ML estimates for materials that may not exist:

SrSn4O9 (P321) | ML-DFT (r2SCAN) | effective mass of a hole (m*h): 10 m_0
Si2CN4(100) (Aea2) with a Ti(10-10) (P6_3/mmc) overlayer | ML-r2SCAN+rVV10 (remark: this method failed a lab check) | work of separation per unit area: 3.1 J m⁻²
Ta5W (C2/m) | ML-DFT (r2SCAN) | free-carrier plasma frequency: 6.9 eV
ordered In0.5Al0.5N (I-42d), Mg_In center | ML-r2SCAN with HSE06 band edges (remark: further charges may be stable) | acceptor ionization energy (0/1-): 0.6 eV
Y2Co(SO4)2(TeO3)2 (P-1) | ML-r2SCAN+U | conduction-band effective mass: 18 m_0
apatite-type Sr5(PO4)3Br, Si_P center, in the growth limit that most favours this defect | ML-r2SCAN with HSE06 band edges (remark: further charges may be stable) | defect formation energy at mid-gap: -0.1 eV
C2/m Ni3Sn4(001) on Fd-3m ZnAl2O4(110) | ML-r2SCAN+rVV10 with HSE06 band edges (remark: this method failed a lab check) | Schottky barrier to the conduction band: 2.5 eV
Zn5Hg3Te3S5 (Pnnn), S_i center | ML-r2SCAN with HSE06 band edges (remark: further charges may be stable) | (1+/0) charge transition level above the VBM: 0.3 eV
Rb4Mg2PbSn (Amm2), v_Sn center | ML-hybrid DFT (HSE06) (remark: further charges may be stable) | acceptor ionization energy (0/1-): 0.7 eV
TiNi2GeO6 (P21/m) | ML-HSE06, on the structure from r2SCANh | HSE06 electronic dielectric constant: 4.6
Y6Ga2S (P2_1/c) | ML-DFT (r2SCAN) | estimated band-gap energy: 0.0 eV
V3Mn2C4 (I-42m) | ML-DFT (r2SCAN) | free-carrier plasma frequency: 2.4 eV
NdScO2Se (P21/m), at 300 K | ML-DFT (r2SCAN) | kL (no isotope scattering): 7 W/m·K
monolayer ZrS2 on TiN(100) | ML-r2SCAN+rVV10 with HSE06 band edges (remark: this method failed a lab check) | Schottky barrier to the conduction band: 0.3 eV
Y2VMo2PdPt12 (C2/m) | ML-DFT (r2SCAN) | shear elastic modulus: 92 GPa
Ho2Si5Sn3Rh18 (Ibam) | ML-DFT (r2SCAN) | ΔEf: -0.7 eV per atom
UPaCuS6 (I4_1/amd) | ML-DFT-PBEsol | shear elastic modulus: 27 GPa
amorphous Si65Fe21B14 oxynitride with 76% N | ML-r2SCAN with HSE06's shift (remark: a learned potential made the glass; this method failed a lab check) | estimated Tauc bandgap Eg: 3.8 eV
CrZrI6 (I4/mmm), neutral Cr vacancy, Cr-rich | ML-r2SCAN+U | energy of formation: 1.0 eV
Co(0001) (P6_3/mmc) with a ZnS(111)A (F-43m) overlayer | ML-r2SCAN+rVV10 (remark: this method failed a lab check) | work of separation per unit area: 2.0 J m⁻²
Cu, dilute Ca impurity | ML-DFT (r2SCAN) | enthalpy of solution from the pure element: 1.5 eV
non-crystalline As–Se–S (10 at.% As, 67 at.% Se and 23 at.% S) | ML-r2SCAN with HSE06's shift (remark: a learned potential made the glass; this method failed a lab check) | estimated Tauc bandgap Eg: 1.6 eV
Ba6In2Bi(011) (Immm) | ML-DFT (r2SCAN) | surface energy per unit area: 0.4 J m⁻²
PbTi0.25Sn0.75O3/BiIn0.25Sc0.75O3 (substrate: BiSc0.75In0.25O3(001)) | an ML model of a dielectric-dependent hybrid + SOC (remark: this method failed a lab check) | valence band offset ΔEv (positive if lower in BiSc0.75In0.25O3): -0.2 eV